Neural-network predictions for real and hypothetical materials (not simulated directly):

Formula & Space group & Case & Method & Remark & Result \\
\hline
ScRh & Cmcm & (010) surface & ML-r2SCAN & - & vacuum work function 3.71 eV \\
thallium tetrafluoroberyllate & Pnma & (0 0 1)-oriented surface, from the bulk band edges & ML-HSE06 & - & ionization potential 7.01 eV \\
rhombohedral Ca2PI(10-14)/orthorhombic Ti9Se2(010) junction & - & - & ML-r2SCAN+rVV10 & this method failed a lab check & ideal work of separation (W_sep) 1.08 J m-2 \\
K(110)/polar orthorhombic hafnia-type HfO2(100) & - & - & ML-r2SCAN+rVV10 & this method failed a lab check & separation work 0.59 J m-2 \\
HfSn2Mn3 & P4/mmm & - & ML-r2SCAN & - & bulk modulus 75 GPa \\
LaSiBiSe5 & Pmm2 & - & ML-HSE06 & - & ion-clamped dielectric constant 8.1 \\
Sr2IrVO6 & P-3 & point defect Li_Sr & an ML model of the study of a defect (r2SCAN, against HSE06's band edges, with one trapped carrier's self-interaction removed) & further charges may be stable & energy of formation of the defect with the Fermi energy at the gap centre, in the growth limit that favours it 0.91 eV \\
RaAs14P10 & P2_1 & - & ML-r2SCAN+rVV10 & - & estimated bandgap 1.32 eV \\